Estimated by a model fitted to DFT

- Pbcn Mo2C(010) on I-42d CuBS2(110): ML-estimated r2SCAN+rVV10 (remark: this method failed a lab check: work of separation) work of separation 2.4 J/m²
- cubic Cu₃Au(110)/hexagonal scandium diboride (101̄1): ML-estimated r2SCAN+rVV10 work of separation 3.4 J/m²
- tetragonal tetrapalladium sulfide (001)/bcc potassium(100): ML-estimated r2SCAN+rVV10 work of separation 1.8 J/m²
- cubic SrHg(110)/cubic YPt₃(100): ML-estimated r2SCAN+rVV10 work of separation 3.1 J/m²